Approximate values: calculated results with some random noise added.

For the (-2/-3) charge transition level above the VBM of a complex of a vacancy on the Mg sublattice and a N atom occupying an O lattice site (V$_\text{Mg}$–N$_\text{O}$) in cubic MgO (magnesium oxide) (Fm$\bar{3}$m) (remark: N_O–v_Mg can rearrange into a lower defect), approximate HSE yields about 4.24 eV.
[approximate HSE] The (+1/-1) charge transition level above the VBM for a complex of S at a substitutional site and Bi at a substitutional site (S$_\text{Ge}$–Bi$_\text{Ge}$) in diamond-cubic Ge is 1.08 eV.
For a complex of a Ti atom occupying a Si lattice site and Si on the N site (Ti$_\text{Si}$–Si$_\text{N}$) in β-Si$_3$N$_4$ (P6$_3$/m), the approximate HSE (+1/0) charge transition level above the VBM is 3.27 eV.
We report the approximate HSE (+2/+1) charge transition level above the VBM for a complex of a vacancy on the O sublattice and a vacancy on the O sublattice (V$_\text{O}$–V$_\text{O}$) in monoclinic HfO$_2$ (P2$_1$/c) as about 3.84 eV.
For the (-1/-3) charge transition level above the VBM of a complex of Si on the N site and a Ge atom occupying a Si lattice site (Si$_\text{N}$–Ge$_\text{Si}$) in beta-Si$_3$N$_4$ (remark: some electrons of Ge_Si–Si_N(-3) may be the host's own; Ge_Si–Si_N can rearrange into a lower defect), approximate HSE yields about 5.35 eV.
For a complex of a Lu atom occupying a Hf lattice site and a La atom occupying a Hf lattice site (Lu$_\text{Hf}$–La$_\text{Hf}$) in monoclinic HfO$_2$ (P2$_1$/c) (remark: the host may rearrange around La_Hf–Lu_Hf(0)), the (0/-2) charge transition level above the VBM at the approximate r²SCAN level of theory is about 0.24 eV.
Approximate r²SCAN predicts the (+1/0) charge transition level above the VBM for C on Ga's site next to P on N's site in wurtzite GaN (P63mc) (remark: C_Ga–P_N(+1) can rearrange into a lower defect; C_Ga–P_N can rearrange into a lower defect; at or just beyond a band edge in HSE06) to be about 2.8 eV.
Note that the approximate PBE0 (+2/0) charge transition level above the VBM for a complex of a C atom occupying a N lattice site and a C atom occupying a N lattice site (C$_\text{N}$–C$_\text{N}$) in wurtzite AlN (P6$_3$mc) is about 2.0 eV.
Here the (0/-2) charge transition level above the VBM for a complex of a Sc atom occupying a Hf lattice site and a La atom occupying a Hf lattice site (Sc$_\text{Hf}$–La$_\text{Hf}$) in monoclinic HfO$_2$ (P2$_1$/c) (remark: the host may rearrange around La_Hf–Sc_Hf(0)) is given by approximate HSE as 1.7 eV.
